# Machine-learning estimates (not first-principles results)

Task: estimate the ML-r²SCAN with HSE06 band edges result for a Li vacancy defect in CeCsLiO3 (Cmcm) (in the growth limit that most favours this defect) (remark: further charges may be stable).
Answer: formation energy with the Fermi level at midgap 0.55 eV

Q: What does ML-r2SCAN give for the (10-17) surface of K4Dy3BiSe2S6 (R-3m)?
A: The γ_surf is 0.46 J m⁻².

Task: estimate the ML-r2SCAN result for Al5Ca4CdHoO14 (P212121) (remark: without LO-TO splitting).
Answer: maximum zone-center phonon frequency (no LO-TO splitting) 880 cm⁻¹

Q: What does ML-r2SCAN give for Cl2H8N4Zn(31-1) surface (C2/m)?
A: The γ_surf is 0.21 J m⁻².

Q: What does ML-r²SCAN+rVV10 give for amorphous Si63B37 at 2.670 g/cm³ (remark: a learned potential made the glass)?
A: The Young's modulus E is 172 GPa.

Task: estimate the ML-r²SCAN+rVV10 result for Bi3O2Se(0001) surface (P-3m1).
Answer: workfunction 4.81 eV

Task: estimate the ML-r2SCAN result for B as a dilute alloying solute in Rh.
Answer: impurity solution energy relative to its pure element -0.06 eV

Task: estimate the ML-HSE06 result for Ir vacancy in Ti2GaIrAs2 (Pm) (remark: further charges may be stable).
Answer: (+1/0) defect level above the top of the valence band 0.74 eV